Machine-learning estimates, not calculations

compound & space group & system & theory & remark & result \\
\hline
SiC & P63mc & Li_C + V_C complex carrying total charge -1, 4H & surrogate r2SCAN & - & long-range migration barrier 4.19 eV \\
beta-Si3N4 & P63/m & 1NN complex of Sn occupying one Si site with a vacancy on the Si sublattice & ML-HSE06 & shallow levels aren't counted & transition level above valence band (+1/0) 0.38 eV \\
β-Ga2O3 & - & nearest-neighbor pair of the Ga vacancy and a Li_Ga substitution & surrogate HSE06 & shallow levels aren't counted & transition level for -3/-4 relative to the VBM 2.63 eV \\
monoclinic HfO2 & - & Al_Hf-Ni_i complex & surrogate HSE06 & - & pair binding energy at total charge +1 1.48 eV \\
Al2O3 & R-3c & As_O-V_O pair in the -1 charge state, corundum & ML-r2SCAN & - & migration barrier 4.8 eV \\
zinc-blende GaAs & F-43m & one Hf atom in place of a host Ga atom next to a single As vacancy & ML-predicted HSE06 & shallow levels aren't counted & ε(0/-1) above the valence band maximum 1.09 eV \\
silicon & - & nearest-neighbor pair of O substituting for Si and Al substituting for Si & ML-HSE06 & - & association energy for Al_Si(-1) + O_Si(+2) → Al_Si–O_Si(+1) 2.09 eV \\
hafnon, HfSiO4 & - & F_O-Sc_Hf pair & ML-predicted HSE06 & - & binding energy (positive if they attract) (Fermi level at the conduction band's bottom) -0.26 eV \\
wurtzite GaN & - & first-neighbour pair formed by the Ti-on-Ga substitution and F occupying one N site & ML-predicted HSE06 & shallow levels aren't counted & position of the +1/0 level above the VBM 2.78 eV \\
zircon-type ZrSiO4 & - & Cl_i-H_i complex & ML-estimated HSE06 & - & binding energy of the +1 complex 0.47 eV \\
BN & F-43m & Co migration by the interstitial mechanism, zinc-blende, charge +1 & estimated r2SCAN & - & migration enthalpy 1.33 eV \\
hexagonal La2O3 & P-3m1 & one Al atom in place of a host La atom adjacent to the S_O substitutional defect & ML-estimated HSE06 & - & energy released by the reaction Al_La(0) + S_O(+6) → Al_La–S_O(+6) 2 eV \\